Q: What does ML-HSE06 hybrid DFT give for B15 Mg5 O40 Si1 Y7 (P1)?
A: The enthalpy of formation is -3.0 eV/atom.

Task: estimate the ML-r²SCAN+rVV10 result for RuW₃ intermetallic (Fm3̄m).
Answer: enthalpy of formation 0.1 eV/atom